Machine-learning estimates for real and hypothetical materials (not first-principles results)

Calculations on PuSc15N13F4 (P4) with ML-DFT-r2SCAN yield a CIE 1976 lightness of 45. With ML-r2SCAN+rVV10, we obtain for Sc₃In₂S₆ (#21) a lowest plasmon excitation energy of 3 eV. Calculations on a substitutional Ag impurity at the Cu site (AgCu) in CuInW₂O₈ (#15) (optimal growth conditions for forming the defect) with ML-r2SCAN with HSE06 band edges (remark: further charges may be stable) yield a defect formation energy of the +1 charge state for EF at the valence band edge of 0.2 eV. With ML-DFT-r2SCAN, we obtain for Hf3MnPt12 (P1) an interconnect figure of merit ρλ of 22 ×10⁻¹⁶ Ω m². Calculations on Pb₄Sn₁₁MoTe₁₆ (#229) with ML-r2SCAN+rVV10 yield a spin polarization at the Fermi level of 26 %. Calculations on LaMn₉NiGeB₂ (#119) with ML-DFT-r2SCAN yield a R(650 nm) of 55 %. Calculations on BaIn₄Te₇ (#113) with ML-DFT-HSE06 yield a predicted lowest direct energy gap with spin–orbit effects of 1.4 eV. Calculations on Ba₂RhZnIn₄ (#38) with ML-DFT-r2SCAN yield an imaginary part of the interband dielectric function at 3 eV of 12. With ML-DFT-r2SCAN, we obtain for Yb₂RuH₆ (#225) a formation energy with SOC of -0.7 eV per atom. With ML-DFT-r2SCAN, we obtain for Zn2PN3 (Cmc21) (at 300 K) a lattice thermal conductivity along [001] of 35 W/mK. With ML-DFT-r2SCAN, we obtain for Hf₂Fe₂Zn (#71) an imaginary part of the interband dielectric function at 1.25 eV of 32. With ML-r2SCAN+rVV10, we obtain for AuGe₅Se₄ (#160) an imaginary part of the interband dielectric function at 2 eV of 24. Calculations on Mg₂Co₃Pd₄Se₃F₃₁ (#1) with ML-DFT-r2SCAN yield a predicted direct gap Eg^dir of 0.8 eV. With ML-r2SCAN shifted to the HSE06 gap, we obtain for Ra₃CaIrO₆ (#167) a refractive index for 589 nm light polarised normal to the c axis of 1.9. Calculations on Cd3Te2Se (Cc) with ML-r2SCAN+rVV10 and r2SCAN yield a polaronic hole mass of 0.5 m_0. Calculations on GaOF (#57) with ML-r2SCAN shifted to the HSE06 gap yield a limiting efficiency of a 0.5-micrometre-thick solar cell based on the direct absorption spectrum of 0 %. Calculations on MnPdGa (#8) with ML-DFT-r2SCAN yield a ħω_p,min of 3.8 eV. With ML-r2SCAN+rVV10, we obtain for Ca₂InYN (#11) a ħω_p,min of 0.9 eV. With ML-DFT-r2SCAN, we obtain for TaYPt₂ (#59) a density of states at the Fermi energy of 0.55 per eV per atom. With ML-r2SCAN+U, we obtain for CuFePO₄ (#63) (temperature: 300 K) a mode-heat-capacity-weighted average anharmonic linewidth as a percentage of frequency of 4.4. With ML-r2SCAN+rVV10, we obtain for CsNa₂BSe₃ (#59) a predicted volumetric deformation potential of the energy gap of 0.9 eV. Calculations on Zr₆NiSb₂ (#189) with ML-DFT-r2SCAN yield an atomization energy per atom of 5.5 eV per atom. Calculations on CuAuCs₂S₄ (#42) with ML-r2SCAN + SOC yield a spin-splitting parameter α of the conduction band of 0.111 eV Å. With ML-DFT-r2SCAN, we obtain for Ni₃Ir₂Ga₂ (#12) a bulk modulus under hydrostatic loading of 218 GPa. Calculations on KAgGeS3 (I-4) with ML-r2SCAN+rVV10 shifted to the HSE06 gap yield a predicted blueshift of the absorption onset from the bandgap of 0.54 eV. Calculations on In₄BrF₃ (#1) with ML-r2SCAN+rVV10 and HSE06 yield a total infrared intensity of 2497 km/mol. With ML-r2SCAN+rVV10 shifted to the HSE06 gap, we obtain for Ga5SnSb3Te (P1) a direct optical absorption onset E_onset at 10 μm⁻¹ of 1.8 eV. With ML-DFT-r2SCAN, we obtain for NaMnIO₆ (#149) an electron effective mass in the ab plane of 1.9 m_0. With ML-r2SCAN+rVV10, we obtain for C20H18I4V4O2 (P-1) a C66 of 9 GPa. Calculations on the Nb₂Pt₂GaAs (110) surface (#122) with ML-DFT-r2SCAN yield a predicted surface bandgap Eg of 0.1 eV. With ML-DFT-r2SCAN, we obtain for Ce₃CuSi₂ (#62) an imaginary part of the interband dielectric function at 3 eV of 12. Calculations on ordered Mg₂Si₀.₂₅Ge₀.₇₅O₄ (#5) with ML-r2SCAN+U yield a vibrational free energy at 50 K of 79 meV per atom.